Machine-learning estimates for materials that may not exist (not first-principles results)

Formula & Functional & Remark & Result \\
\hline
amorphous Si₀.₆₇Ta₀.₂₆La₀.₀₇O₁.₄₂₂N₀.₄₄₉ & ML-r²SCAN & a learned potential made the glass & estimated gap with tail states 2.66 eV \\
amorphous Mg59Si41 oxynitride with 5% N & ML-HSE06 & a learned potential made the glass & estimated gap with tail states 4.72 eV \\
amorphous 65.8Al₂O₃–24.6SiO₂–9.6Y₂O₃ (mol%) & ML-r²SCAN & a learned potential made the glass & estimated gap with tail states 4.31 eV \\
amorphous 50.4Al₂O₃–20.5Ta₂O₅–29.1SiO₂ (mol%) & ML-HSE06 & a learned potential made the glass & estimated gap with tail states 5.05 eV \\
amorphous 78SiO₂–16.5Al₂O₃–5.5Y₂O₃ (mol%) & ML-HSE06 & a learned potential made the glass & estimated gap with tail states 5.85 eV \\
amorphous Ga₁₃As₄Si₆Se₇₇ & ML-HSE06 & a learned potential made the glass & estimated gap without tail states 2.02 eV \\
amorphous Al₁₁Ge₁₅S₇₄ & ML-r2SCAN+D3 & a learned potential made the glass & estimated gap without tail states 2.25 eV \\
amorphous 73SiO₂–19TiO₂–8MgO (mol%) & ML-r²SCAN & a learned potential made the glass & estimated gap with tail states 3.21 eV \\
amorphous Ge79Sr21 oxynitride with 18% N & ML-HSE06 & a learned potential made the glass & estimated gap with tail states 3.74 eV \\
amorphous As₂₄Sb₁₃Si₁₃Se₃₃Te₁₇ & ML-r2SCAN+D3 & a learned potential made the glass & estimated gap without tail states 1.50 eV \\
amorphous Si₀.₅₂La₀.₂₇Ta₀.₂₁O₁.₃₃₇N₀.₄₂₂ & ML-HSE06 & a learned potential made the glass & estimated gap with tail states 4.03 eV \\
amorphous Ge₁₆Ga₁₂S₆₈Se₄ & ML-HSE06 & a learned potential made the glass & estimated gap without tail states 2.63 eV \\